Neural-network predictions for possibly hypothetical materials:

[ML-r²SCAN+rVV10] RbSnSb in P63mc (remark: without LO-TO splitting): ω_max(Γ) = 176 1/cm